Y4Ni2Ta5 in P2/m, #10; ML-DFT-r2SCAN; interband ε2 (1.5 eV) 27.6